A fitted model's guesses for known or invented materials (not calculations).

Fe1 Mg30 O32 Sr1 [P4/mmm, tetragonal]
functional: ML-r2SCAN+U
formation energy: -2.96 eV/atom

Hf2 Ru1 Zn1 [Fm-3m, cubic]
functional: ML-r²SCAN
formation energy: -0.43 eV/atom

Cs1 Dy1 S2 [I-43m, cubic]
functional: ML-HSE06+D3
formation energy: -2.04 eV/atom

C3 F22 Si8 [C2, monoclinic]
functional: ML-r²SCAN
formation energy: -2.87 eV/atom